Neural-network predictions for materials that may not exist (not simulated directly):

ML-r2SCAN+rVV10 with HSE06 band edges gives P63/mmc Na3Sb(0001) on Pm-3m TlCl(110) a valence band offset of the film with respect to the substrate of 2.05 eV.
ML-DFT (r2SCAN) gives tetragonal Ru<sub>6</sub>Sc<sub>8</sub>SrBaSb<sub>2</sub> [P4mm] an elastic shear modulus of 37.8 GPa.
ML-DFT (r2SCAN) gives cubic strontium hexafluorosilicate [Fm-3m] an effective mass of a hole (m*<sub>h</sub>) of 8.9 m_e.
ML-DFT (r2SCAN) gives Sb3Ga5O12 [Ia-3d] a predicted electronic band gap of 3.25 eV.
ML-HSEsol predicts that orthorhombic Be<sub>4</sub>OTe<sub>3</sub> [Pmn2<sub>1</sub>] has a predicted electronic band gap of 2.60 eV.
ML-DFT (r2SCAN) predicts that a (310)-oriented surface of monoclinic Ni<sub>2</sub>Se<sub>3</sub>O<sub>10</sub> [C2/c] has an ionization potential of 7.14 eV.
ML-r2SCAN+rVV10 with HSE06 band edges gives single-layer Bi<sub>2</sub>Se<sub>3</sub>/WSi<sub>2</sub>(110) (remark: this method failed a lab check) an n-type Schottky barrier height of -0.74 eV.
ML-DFT (r2SCAN) gives a (100)-oriented surface of orthorhombic Ag<sub>2</sub>GeSe<sub>2</sub>S [Cmc2<sub>1</sub>] an ionization potential of 5.61 eV.